# Approximate values from a learned model for possibly hypothetical materials

Task: estimate the ML-HSE06 + SOC result for Al0.75Ga0.25As0.5P0.5/Hg0.25Zn0.75S0.125Se0.875 on GaAs(110) (remark: this method failed a lab check).
Answer: electron barrier from the first layer into the second -0.62 eV

Task: estimate the ML-HSE06 + SOC result for InAlSb (In fraction 0.3125)/In₀.₄₃₇₅Al₀.₅₆₂₅As₀.₃₁₂₅P₀.₁₈₇₅Sb₀.₅, pseudomorphic on GaSb(001) (remark: this method failed a lab check).
Answer: electron barrier from the first layer into the second -0.38 eV

Q: What does ML-HSE06 + SOC give for In₀.₇₅Al₀.₂₅As₀.₅₆₂₅P₀.₄₃₇₅/In₀.₈₇₅Al₀.₁₂₅As₀.₇₅P₀.₂₅, pseudomorphic on InP(001) (remark: this method failed a lab check)?
A: The electron barrier from the first layer into the second is -0.26 eV.

Task: estimate the ML-HSE06 + SOC result for Si₀.₁₅₆₂₅Ge₀.₇₈₁₂₅Sn₀.₀₆₂₅/Si, pseudomorphic on Ge(001) (remark: this method failed a lab check).
Answer: electron barrier from the first layer into the second -0.81 eV